Surrogate-model predictions for possibly hypothetical materials (not calculations)

1. K6Po2Se (Immm): ML-r²SCAN+rVV10 m_e* along c 0.3 mₑ
2. Al2CaTe4 (I422): ML-r²SCAN+rVV10 m_e* along c 0.27 mₑ
3. LiAcAsH (P4/nmm): ML-r²SCAN m_e* along c 0.7 mₑ
4. Ti6CCl12 (P1): ML-r²SCAN+U m_e* along c 11 mₑ
5. Cd4Se3 (Cc): ML-r²SCAN m_e* along c 0.11 mₑ
6. LiYSrSe2S (Cmcm): ML-r²SCAN m_e* along c 0.8 mₑ
7. SrSi2O6 (R-3m): ML-r²SCAN m_e* along c 4 mₑ
8. ScBaClO6 (P312): ML-r²SCAN m_e* along c 1.2 mₑ
9. ThK2F6 (Immm): ML-r²SCAN m_e* along c 7 mₑ
10. MgSrNb4O12 (P4/mmm): ML-r²SCAN m_e* along c 0.5 mₑ
11. AgEr2LiSr2S6 (C2/m): ML-r²SCAN m_e* along c 0.7 mₑ
12. InZnFeO6 (P4_2nm): ML-r²SCAN+U m_e* along c 7 mₑ
13. Li5K10I6N3 (Immm): ML-r²SCAN m_e* along c 0.4 mₑ
14. ZnScInS4 (P-1): ML-r²SCAN m_e* along c 0.9 mₑ
15. Hg6Na2KFr3Cl18 (Pc): ML-r²SCAN+rVV10 m_e* along c 0.5 mₑ
16. Fe2Ba3O5 (Immm): ML-r²SCAN+U m_e* along c 1.2 mₑ
17. LiPS2 (Cc): ML-r²SCAN m_e* along c 0.6 mₑ
18. DyNaO2 (R-3m): ML-r²SCAN m_e* along c 0.5 mₑ
19. HfNp3Rb3S8 (R-3m): ML-r²SCAN+rVV10 m_e* along c 1.3 mₑ
20. KB4F13 (I-4): ML-r²SCAN m_e* along c 0.8 mₑ
21. Cu2Zn3N3O10 (Pca2_1): ML-r²SCAN m_e* along c 11 mₑ
22. HgTl2F4 (I4/mmm): ML-r²SCAN m_e* along c 0.9 mₑ
23. C4H12N2S2Pb (C2/c): ML-r²SCAN+rVV10 m_e* along c 0.6 mₑ
24. CaLiK2Br5 (Cmc2_1): ML-r²SCAN+rVV10 m_e* along c 0.7 mₑ
25. Al6Sr7As2P8 (P1): ML-r²SCAN+rVV10 m_e* along c 0.7 mₑ
26. Fe2La2O5 (P4_2/m): ML-r²SCAN m_e* along c 0.7 mₑ
27. ScNaRb2Sb2 (Ibam): ML-r²SCAN+rVV10 m_e* along c 1.1 mₑ
28. ZnF2 (P-62m): ML-r²SCAN m_e* along c 0.4 mₑ
29. Ti2O6Te (P2_1/c): ML-r²SCAN+rVV10 m_e* along c 2.0 mₑ
30. La6O5F8 (P2_1/c): ML-r²SCAN m_e* along c 6 mₑ
31. P3TeO9 (Cc): ML-r²SCAN m_e* along c 12 mₑ
32. YF3 (P6_3/m): ML-r²SCAN m_e* along c 1.7 mₑ